Estimates from a network trained on simulations for possibly hypothetical materials (not first-principles results)

Q: What does ML-r2SCAN+rVV10 give for amorphous In–W–Al–O (16 at.% In, 13.4 at.% W, 2.6 at.% Al and 68.1 at.% O) (remark: a learned potential made the glass)?
A: The mass density ρm is 6.39 g cm⁻³.

Q: What does ML-DFT (r2SCAN) give for amorphous Si42Al38Ta20 oxide (remark: a learned potential made the glass)?
A: The estimated Eg including tail states is 3.81 eV.